Estimates for ideal, clean interfaces

ML-r2SCAN+rVV10 run on W(110) [Im-3m] deposited on YSi2(10-11) [P6/mmm] finished: ideal work of separation (W_sep) = 3.75 J/m^2
ML-r2SCAN+rVV10 run on HfSe2(0001) [P-3m1] deposited on RbN3(001) [I4/mcm] finished: ideal work of separation (W_sep) = 0.21 J/m^2
ML-r2SCAN+rVV10 run on CuAl2(101) [I4/mcm] deposited on GdNbO4(110) [C2/c] (remark: this method failed a lab check: work of separation) finished: ideal work of separation (W_sep) = 1.1 J/m^2
ML-r2SCAN+rVV10 run on Tm2O2S(0001) [P-3m1] deposited on CaZn2As2(10-11) [P-3m1] finished: ideal work of separation (W_sep) = 0.69 J/m^2
ML-r2SCAN+rVV10 run on LiBr(100) [Fm-3m] deposited on RbHoS2(11-20) [R-3m] finished: ideal work of separation (W_sep) = 0.39 J/m^2
ML-r2SCAN+rVV10 run on Fm-3m Co2MnSn(100) on P-3m1 TiS2(0001) (remark: this method failed a lab check: work of separation) finished: ideal work of separation (W_sep) = 2.1 J/m^2
ML-r2SCAN+rVV10 run on ZnTiO3(0001) [R-3] deposited on BaI2(001) [Pnma] finished: ideal work of separation (W_sep) = 0.8 J/m^2
ML-r2SCAN+rVV10 run on Ru(10-11) [P6_3/mmc] deposited on KNdTe2(10-14) [R-3m] (remark: this method failed a lab check: work of separation) finished: ideal work of separation (W_sep) = 1.81 J/m^2
ML-r2SCAN+rVV10 run on Na(100) [Im-3m] deposited on ZrSiSe(001) [P4/nmm] finished: ideal work of separation (W_sep) = 0.8 J/m^2
ML-r2SCAN+rVV10 run on P4/mmm MnIr(112) on P4/nmm SmSF(001) (remark: this method failed a lab check: work of separation) finished: ideal work of separation (W_sep) = 1.76 J/m^2
ML-r2SCAN+rVV10 run on Cmcm CrB(010) on Cmcm CaAg(001) finished: ideal work of separation (W_sep) = 2.19 J/m^2
ML-r2SCAN+rVV10 run on Pm-3m SmRh(110) on Fd-3m Gd2Ti2O7(100) (remark: this method failed a lab check: work of separation) finished: ideal work of separation (W_sep) = 1.66 J/m^2
ML-r2SCAN+rVV10 run on Fm-3m Cu(100) on P-3m1 SiTe2(0001) finished: ideal work of separation (W_sep) = 1.65 J/m^2
ML-r2SCAN+rVV10 run on Pnma SrNbO3(100) on Cmc21 Sr2Nb2O7(010) (remark: this method failed a lab check: work of separation) finished: ideal work of separation (W_sep) = 2.74 J/m^2
ML-r2SCAN+rVV10 run on Fd-3m ZrW2(111) on I4/mcm V5Si3(101) finished: ideal work of separation (W_sep) = 5.52 J/m^2
ML-r2SCAN+rVV10 run on P-43m Cu3TaS4(100) on P-4m2 AlGaAs2(001) [zincblende (100)] finished: ideal work of separation (W_sep) = 1 J/m^2
ML-r2SCAN+rVV10 run on P6/mmm TaB2(10-11) on P63/mmc Hf(10-11) finished: ideal work of separation (W_sep) = 4.37 J/m^2
ML-r2SCAN+rVV10 run on R-3c Cr2O3(01-12) on P42/mnm MgTa2O6(101) finished: ideal work of separation (W_sep) = 1.48 J/m^2
ML-r2SCAN+rVV10 run on P42/mnm GeO2(100) on Cmcm InBr(010) finished: ideal work of separation (W_sep) = 0.35 J/m^2
ML-r2SCAN+rVV10 run on WN(0001) [P-6m2] deposited on CuSbS2(001) [Pnma] (remark: this method failed a lab check: work of separation) finished: ideal work of separation (W_sep) = 2.87 J/m^2
ML-r2SCAN+rVV10 run on Fm-3m ZrB12(111) on P63/mmc WB2(0001) finished: ideal work of separation (W_sep) = 8.35 J/m^2
ML-r2SCAN+rVV10 run on Cr(110) deposited on polar orthorhombic hafnia-structured HfO2(100) (remark: this method failed a lab check: a work of adhesion's change between two substrates) finished: separation work = 2.21 J/m^2
ML-r2SCAN+rVV10 run on AgGaS2(110) [I-42d] deposited on NdPO4(010) [P2_1/c] finished: ideal work of separation (W_sep) = 0.69 J/m^2
ML-r2SCAN+rVV10 run on GaN(110) [F-43m] deposited on CaCN2(01-12) [R-3m] finished: ideal work of separation (W_sep) = 0.95 J/m^2